Machine-learning estimates, not calculations

Crystal, Theory, Remark, Work per unit area to separate the interface into two free surfaces [J m⁻²]
MgBe2N2(0001) on a CaAl4O7(11-1) substrate, estimated r2SCAN+rVV10, -, 1.24
β-Co(111) on a Nb5N6(0001) substrate, estimated r2SCAN+rVV10, -, 2.54
Ni3Sn4(100) on a CsF(100) substrate, estimated r2SCAN+rVV10, this method failed a lab check: work of separation, 0.7
TlErS2(0001) on a KSmS2(0001) substrate, estimated r2SCAN+rVV10, -, 0.71
I-4 Cu2ZnGeTe4(100) on I-4 ZnAl2Te4(100), estimated r2SCAN+rVV10, -, 1.65
Hf(10-10) on an AuI(001) substrate, estimated r2SCAN+rVV10, this method failed a lab check: work of separation, 1.58
ZrH2(101) on a HoHg(111) substrate, estimated r2SCAN+rVV10, -, 1.95
ScPt(110) on a Hf3AlN(001) substrate, estimated r2SCAN+rVV10, -, 2.87